Values estimated by a neural network for possibly hypothetical materials:

[ML-r2SCAN with HSE06 band edges] Ag₃Sn/Si (001), with Sn segregated at the interface (remark: this method failed a lab check): electron injection barrier = 0.54 eV
[ML-HSE06 hybrid DFT] monoclinic RbBa₂La₄ScW₂O₁₆ (Cc, monoclinic): predicted band gap = 4.45 eV
[ML-r2SCAN+rVV10] non-crystalline Bi₂O₃–SiO₂ (40.8 mol% Bi₂O₃, 59.2 mol% SiO₂) (remark: a learned potential made the glass): Young's modulus of elasticity = 55 GPa
[ML-r2SCAN+rVV10 with HSE06 band edges] RbKSc2S4 (Cm), Y on Sc's site, in the growth that favours it most (remark: further charges may be stable): defect formation energy at mid-gap = -0.03 eV
[an ML model of the study of a defect (r2SCAN, against HSE06's band edges)] Ge7N8 (Cm), interstitial H (remark: further charges may be stable): E_form (mid-gap Fermi level, growth conditions favoring the defect) = 0.65 eV
[ML-r2SCAN meta-GGA] rhombohedral Gd₅Y₅Ag₂Se₈ (R3̄, rhombohedral): bulk modulus B_0 = 70 GPa
[ML-r2SCAN+rVV10] non-crystalline TeO₂-SiO₂ (molar ratio 56:44) (remark: a learned potential made the glass): mass density (ρ) = 4.32 g cm⁻³
[ML-DFT (PBEsol)] tetragonal MgCoNiSi₃ (I4/mmm, tetragonal): bulk resistivity at room temperature = 23.7 μΩ·cm
[ML-r2SCAN meta-GGA] monoclinic U₃In₄O₁₅ (P2/c, monoclinic) (remark: without LO-TO splitting): top zone-centre optical mode = 798 1/cm
[ML-r2SCAN meta-GGA] cubic Mn (Fm3̄m, cubic), dilute Si solute: solution energy E_sol (elemental solute reference) = -0.78 eV
[ML-r2SCAN meta-GGA] non-crystalline SrO–SiO₂–TiO₂ (41 mol% SrO, 39 mol% SiO₂, 20 mol% TiO₂) (remark: a learned potential made the glass): formation energy per atom = -3.18 eV/atom
[ML-r2SCAN+rVV10] orthorhombic AlBr₂F (Immm, orthorhombic), temperature: 300: Tr(κ_L)/3 of the isotopically pure material at 300 K (BTE, r2SCAN functional) = 9.7 W m⁻¹ K⁻¹